Estimated by a model fitted to DFT

Q: What does ML-estimated HSE06 give for Ag on Hf's site next to Sc on Hf's site in ferroelectric orthorhombic HfO2?
A: The binding energy (positive if they attract) (Ag_Hf(0) + Sc_Hf(0) → Ag_Hf–Sc_Hf(0)) is 0.76 eV.

Q: What does ML-r2SCAN give for O-site P with an adjacent O vacancy [0] in Al2O3 in C2/m (θ-phase)?
A: The migration energy is 3.56 eV.

Q: What does estimated HSE06 give for the nearest-neighbour configuration of the S-on-C substitution and F substituting for C in 4H-SiC in P63mc (remark: shallow levels aren't counted)?
A: The thermodynamic charge transition level (+2/+1) from the valence band is 2.04 eV.